Output of a DFT surrogate.

Task: estimate the ML-r2SCAN meta-GGA result for RuNi9In2 (P-4m2).
Answer: interband contribution to ε$_{2}$ at 0.5 eV 92

Q: What does ML-r2SCAN meta-GGA give for tetragonal CuSn$_{2}$Al$_{3}$ (P4/mmm)?
A: The max. plasma freq. is 9.45 eV.

Task: estimate the ML-r2SCAN+rVV10 shifted to the HSE06 gap result for Rb3KAg2As2 (Pm).
Answer: index of refraction n for 589 nm light 3.16

Q: What does ML-PBEsol+U give for rhombohedral In$_{7}$As$_{7}$O$_{30}$ (R-3)?
A: The frequency of the strongest IR mode is 815 1/cm.

Task: estimate the ML-r2SCAN meta-GGA result for tetragonal YAl$_{4}$Zn$_{3}$Cu$_{5}$Si$_{2}$ (I-4m2).
Answer: R at λ = 633 nm 57.4 %

Q: What does ML-r2SCAN meta-GGA give for orthorhombic Mg$_{4}$In$_{2}$CuSn$_{6}$ (Immm)?
A: The interband contribution to ε$_{2}$ at 0.5 eV is 147.

Task: estimate the ML-r2SCAN meta-GGA result for monoclinic YGeF$_{7}$ (100) (P2$_{1}$/c) (from the bulk band edges).
Answer: electron affinity χ 3.86 eV

Task: estimate the ML-r2SCAN+rVV10 and r2SCAN result for monoclinic Ca$_{2}$ZnSbN (P2$_{1}$/m).
Answer: dimensionless Fröhlich coupling strength for electrons 1.16